Properties predicted by machine learning:

At the ML-r2SCAN with HSE06 band edges level, Dy on ZnO(000-1) (remark: this method failed a lab check; 4f levels left out) shows an electron injection barrier of -0.11 eV. According to ML-r2SCAN with HSE06 band edges, Zr2Si on c-BN(110) (remark: this method failed a lab check) has an electron injection barrier of 3.14 eV. At the ML-r2SCAN with HSE06 band edges level, a Nb3Ir/Si (111) Schottky contact (remark: this method failed a lab check) shows an electron injection barrier of 0.43 eV. According to ML-r2SCAN with HSE06 band edges, a Pt5Ga3/Si (001) Schottky contact (remark: this method failed a lab check) has an electron injection barrier of 0.69 eV. At the ML-r2SCAN with HSE06 band edges level, a Ca5Au3/F-terminated diamond (001) Schottky contact (remark: this method failed a lab check) shows an electron injection barrier of 0.38 eV. According to ML-r2SCAN with HSE06 band edges, an Au2Bi/4H-SiC (0001) Schottky contact (remark: this method failed a lab check) has an electron injection barrier of 1.56 eV. At the ML-r2SCAN with HSE06 band edges level, YGa6 on GaAs(110) (remark: this method failed a lab check) shows an electron injection barrier of 0.54 eV. At the ML-r2SCAN with HSE06 band edges level, TiRu on GaN(000-1) (remark: this method failed a lab check) shows an electron injection barrier of 1.06 eV.